All results below come from a machine-learned surrogate that estimates what the named method would give; none is a calculation or measurement. Some random noise has been added.

Estimated relaxed separation work (lower of the values for leaving the impurity on the film or on the substrate) for Ti(0001) on rhombohedral trifluoride-type AlF3(10-10) with 4.2e14 F atoms per square centimetre trapped beneath the film (remark: this method failed a lab check: a work of adhesion's change between two substrates) (estimated r2SCAN+rVV10): 1.1 J/m2.
The complex binding energy (sum of the two neutral formation energies minus that of the neutral pair) for the Ca vacancy directly beside a single Na atom replacing Ca in fluorite CaF2, according to estimated HSE06, is -0.1 eV.
Checked the estimated r2SCAN minimum segregation energy (interface minus semiconductor interior, at the most favourable site) for the Ag_i defect at the Si(001) face beneath a layer of amorphous Al2Hf2O7 (remark: an idealized interface; a learned potential made the glass) and got about -1.26 eV.
Within the estimated HSE06 approximation, the pair binding energy (neutral charge states, negative if unbound) for In at a site normally held by Zn directly beside the Ni_Zn substitutional defect in wurtzite ZnO takes the value about 1.0 eV.
With exchange and correlation described by estimated HSE06, the defect binding energy (pair and separate parts all uncharged, positive means bound) for the nearest-neighbour pair of the Re_Mg substitutional defect and one Nb atom in place of a host Mg atom in rock-salt MgO is 3.6 eV.
For a complex of interstitial Pt and one P atom in place of a host O atom at nearest-neighbour separation in Y2O3, estimated HSE06 gives the binding energy (energy released when two neutral defects form a neutral pair) as about 4.9 eV.
The estimated r2SCAN result for the relaxed work of separation (impurity left on the energetically preferred surface) of Ga(010) on MgF2(100) (rutile structure) with 1.36 ML of F where the two meet (remark: not checked against measurements) is 0.3 J/m².
The estimated r2SCAN+rVV10 data give the work of adhesion (energy per area to part the interface into relaxed surfaces, leaving the impurity where the energy is lower) for Ru(0001) on BiOCl(001) (matlockite structure) with Cr at a dose of 6.6e14 cm^-2 trapped beneath the film (remark: this method failed a lab check: a work of adhesion's change between two substrates) as about 1.3 J/m2.
The estimated r2SCAN+rVV10 number for the relaxed separation energy per unit area of CuAu(101) on ZnF2(110) (rutile structure) with 6.5 C atoms per square nanometre between them (remark: this method failed a lab check: a work of adhesion's change between two substrates) is 0.8 J/m2.
With estimated r2SCAN, the dopant segregation energy (best interface site relative to the semiconductor interior, negative if the interface is preferred) for an interstitial Cu atom at the buried interface of CoSi (FeSi type)-covered SiGe(001) (remark: an idealized interface) is -1.8 eV.
Estimated r2SCAN puts the energy of segregation (dopant at the optimal interface site minus dopant in the semiconductor) for substitutional N on the Si site at the interface of SrGe (relaxed from COD 2311053) on Si(110) (remark: an idealized interface) at about -2.7 eV.
We report the estimated HSE06 binding energy (drop in energy from two distant neutral defects to one neutral pair) for the vanadium interstitial adjacent to the C_Al substitutional defect in θ-Al2O3 as 4.9 eV.
[estimated HSE06] The neutral binding energy (referenced to the two isolated neutral defects, positive if pairing is favoured) for the Be_C substitutional defect paired with Mo at an interstitial site at nearest-neighbour distance in C (Fd-3m) is 8.0 eV.
Checked the estimated r2SCAN+rVV10 work of separation (relaxed, with the impurity staying on whichever surface gives the lower energy) for the In(101)/rock salt-type SrO(001) junction incorporating H at a dose of 1.3e15 cm^-2 (remark: this method failed a lab check: a work of adhesion's change between two substrates) and got 0.5 J/m².
In the case of an interstitial Cl atom held at a vacancy decorated with one Mg on adjacent substitutional sites in germanium, the attachment energy (one extra neutral interstitial joining a neutral cluster, positive if bound) from estimated HSE06 is about 2.75 eV.
The table lists the estimated HSE06 pair stabilization energy (energy saved by combining two neutral defects into a neutral complex) for the nearest-neighbour configuration of the Mn-on-B substitution and the Ni_B substitutional defect in zinc-blende BAs as 0.6 eV.
The estimated r2SCAN data give the bulk-to-interface segregation energy for one Zn atom in place of a host Si atom at the TaN (rock salt)/Si(111) interface (remark: an idealized interface) as about -3.53 eV.
Question: For a single Na atom replacing Sr and the Cu-on-Ti substitution side by side in SrTiO3, what is the pair binding energy (energy of the isolated neutral defects minus that of the neutral pair) in estimated HSE06? Answer: -0.27 eV.
